Estimated by a model fitted to DFT

We ran ML-HSE06 on a complex of a C atom at an interstitial site and interstitial Fe in α-quartz GeO2 and found that its binding energy for all-neutral constituents is 1.52 eV.
We ran ML-predicted HSE06 on a complex of the Be-on-Si substitution and one F atom in place of a host O atom at nearest-neighbour separation in α-quartz SiO2 (P3221) and found that its binding energy (attraction positive) for Be_Si(-2) + F_O(+1) → Be_Si–F_O(-1) is 4.44 eV.
We ran surrogate HSE06 on the 1NN complex of Ta occupying one Ga site with Te at a site normally held by As in zinc-blende GaAs (remark: shallow levels aren't counted) and found that its transition level below conduction band (+2/+1) is 0.95 eV.
When Br(N) diffusing via V(N) in the +3 charge state in AlN (P63mc) (wurtzite) is calculated with estimated r2SCAN, the migration barrier is 4.51 eV.
When a single Na interstitial directly beside a single La atom replacing Al in α-Al2O3 is calculated with ML-predicted HSE06, the binding energy for La_Al(0) + Na_i(-1) → La_Al–Na_i(-1) is 0.79 eV.
When C on O's site next to Mg on Al's site in rhombohedral perovskite LaAlO3 is calculated with estimated HSE06, the association energy for C_O(+6) + Mg_Al(-1) → C_O–Mg_Al(+5) is 1.57 eV.
When a nearest-neighbor pair of silicon at an oxygen site and a Si_Hf substitution in monoclinic HfO2 (P21/c) is calculated with surrogate HSE06 (remark: shallow levels aren't counted), the (0/-2) level measured from the valence band maximum is 3.58 eV.
We ran ML-HSE06 on a nearest-neighbor pair of an extra, interstitial Cu atom and an Ag atom occupying a Si site in silicon and found that its binding energy at E_F = the valence band's top is 0.45 eV.
When the C_Hf substitutional defect and an extra C atom between lattice sites on neighbouring sites in hafnon, HfSiO4 is calculated with surrogate HSE06, the neutral-state association energy is 4.1 eV.
When La migration by the interstitial mechanism in GaP (F-43m) (zinc-blende, charge +3) is calculated with surrogate r2SCAN, the kinetic barrier to long-range diffusion is 1.47 eV.
When N replacing an O atom paired with interstitial Cr in monoclinic ZrO2 is calculated with surrogate HSE06 (remark: shallow levels aren't counted), the E(+2/+1) − E_VBM is 2.27 eV.
We ran ML-HSE06 on one S atom in place of a host Si atom and Pd at a site normally held by C on neighbouring sites in 3C-SiC (F-43m) (remark: shallow levels aren't counted) and found that its 0/-1 level relative to the VBM is 2.23 eV.
We ran estimated HSE06 on F on the N site beside C replacing a N atom in wurtzite GaN (remark: shallow levels aren't counted) and found that its energy of the +1/-1 transition below the conduction band bottom is 0.17 eV.
We ran surrogate HSE06 on a nearest-neighbor pair of a Hf atom occupying an In site and an As atom occupying an In site in bixbyite In2O3 and found that its binding energy for As_In(+2) + Hf_In(+1) → As_In–Hf_In(+3) is -0.46 eV.
We ran surrogate HSE06 on a nearest-neighbor pair of a H interstitial and Nb at a Sr site in tetragonal SrTiO3 (I4/mcm) and found that its binding energy with pair and constituents neutral is 0.29 eV.
We ran surrogate HSE on the complex formed by interstitial Li and interstitial vanadium in anatase (titanium dioxide) and found that its E_b (energy released on pairing) for Li(i)• + vanadium(i)•• -> (Li(i)–vanadium(i))••• is -0.11 eV.